Estimated by a model fitted to DFT

We ran surrogate r2SCAN+rVV10 on the Na (100)/YZn (111) interface and found that its interface separation energy is 1.11 J/m2.
We ran surrogate r2SCAN+rVV10 on Pm-3m BaMoO3(110) on I-42d ZnSnP2(101) (remark: this method failed a lab check: work of separation) and found that its interface separation energy is 1.1 J/m2.
When Cmcm CrB(010) on Pnma SrH2(100) is calculated with surrogate r2SCAN+rVV10 (remark: this method failed a lab check: work of separation), the interface separation energy is 1.89 J/m2.
We ran surrogate r2SCAN+rVV10 on the Pd (100)/Ru (10-10) interface and found that its interface separation energy is 4.78 J/m2.
When the YRh2 (111)/PdSb2 (111) interface is calculated with surrogate r2SCAN+rVV10, the interface separation energy is 3.43 J/m2.
We ran surrogate r2SCAN+rVV10 on the Nb4AlC3 (0001)/Y5Si3 (10-10) interface and found that its interface separation energy is 3.49 J/m2.
When Ag(111) on Mo2N(101) (anti-anatase structure) is calculated with surrogate r2SCAN+rVV10 (remark: this method has passed no lab check, and failed one on pairs that react), the work of interfacial separation per unit area is 2.09 J/m2.
We ran surrogate r2SCAN+rVV10 on the PdGa (110)/TaTe4 (100) interface and found that its interface separation energy is 1.11 J/m2.
We ran surrogate r2SCAN+rVV10 on the TiAl3 (001)/Ba3SnO (110) interface and found that its interface separation energy is 1.12 J/m2.
When the Pd20Te7 (01-12)/Ag (100) interface is calculated with surrogate r2SCAN+rVV10, the interface separation energy is 2.07 J/m2.
When the Cu (100)/PdS2 (001) interface is calculated with surrogate r2SCAN+rVV10 (remark: this method failed a lab check: work of separation), the interface separation energy is 1.31 J/m2.
We ran surrogate r2SCAN+rVV10 on the LaRu2 (100)/TiSi (001) interface and found that its interface separation energy is 3.66 J/m2.
When the La2O2Se (0001)/TlErS2 (0001) interface is calculated with surrogate r2SCAN+rVV10, the interface separation energy is 0.28 J/m2.
We ran surrogate r2SCAN+rVV10 on the PtGe2 (110)/NdS (100) interface and found that its interface separation energy is 1.4 J/m2.
We ran surrogate r2SCAN+rVV10 on the CoGa (111)/Mo3Ge (100) interface and found that its interface separation energy is 4.81 J/m2.
When the Au (111)/Ca2Si (001) interface is calculated with surrogate r2SCAN+rVV10 (remark: this method failed a lab check: work of separation), the interface separation energy is 2.15 J/m2.
When the polar orthorhombic ZrO2 (100)/Ba2HfS4 (001) interface is calculated with surrogate r2SCAN+rVV10, the interface separation energy is 0.99 J/m2.
When P6/mmm YCu5(0001) on P4/nmm ZrS(001) is calculated with surrogate r2SCAN+rVV10, the interface separation energy is 1.58 J/m2.
When Ta(110) on Nb-ended NbB2(0001) (aluminium diboride structure) is calculated with surrogate r2SCAN+rVV10 (remark: this method has passed no lab check, and failed one on pairs that react), the work of interfacial separation per unit area is 5.57 J/m2.
We ran surrogate r2SCAN+rVV10 on the Ti3AlN (100)/orthorhombic SrZrO3 (010) interface (remark: this method failed a lab check: work of separation) and found that its interface separation energy is 2.86 J/m2.
We ran surrogate r2SCAN+rVV10 on the CoGa3 (100)/Be (0001) interface and found that its interface separation energy is 2.23 J/m2.
We ran surrogate r2SCAN+rVV10 on the V6Si5 (010)/Re (0001) interface and found that its interface separation energy is 4.94 J/m2.
When the Ni3Ge (100)/YPt2 (110) interface is calculated with surrogate r2SCAN+rVV10, the interface separation energy is 3.66 J/m2.
We ran surrogate r2SCAN+rVV10 on the TaSb2 (001)/Zr3GeO8 (001) interface (remark: this method failed a lab check: work of separation) and found that its interface separation energy is 1.89 J/m2.